Machine-learning estimates, not calculations

Formula & Functional & Remark & Work of separation per unit area [J/m^2] \\
\hline
NdZn(100) (Pm-3m)/CaMg2As2(0001) (P-3m1) interface & ML-estimated r²SCAN+rVV10 & this method failed a lab check: work of separation & 1.44 \\
Im-3m V(100) on F-43m BP(100) & ML-estimated r²SCAN+rVV10 & this method failed a lab check: work of separation & 4.74 \\
Sb2Te(0001) (P-3m1)/BiTaO4(010) (Pnna) interface & ML-estimated r²SCAN+rVV10 & this method failed a lab check: work of separation & 0.24 \\
Sr2Ru3O10(100) (C2/m)/Nb3Au(111) (Pm-3n) interface & ML-estimated r²SCAN+rVV10 & - & 4.19 \\
InTe(111) (Fm-3m)/ZrPtGe(001) (Pnma) interface & ML-estimated r²SCAN+rVV10 & - & 1.79 \\
Fm-3m Pb(100) on I-42m Ag2BaGeS4(001) & ML-estimated r²SCAN+rVV10 & this method failed a lab check: work of separation & 0.53 \\
Ta3AlC2(0001) (P6_3/mmc)/TaB2(0001) (P6/mmm) interface & ML-estimated r²SCAN+rVV10 & - & 6.61 \\
BaHBr(001) (P4/nmm)/HoAuSn(110) (F-43m) interface & ML-estimated r²SCAN+rVV10 & - & 0.61 \\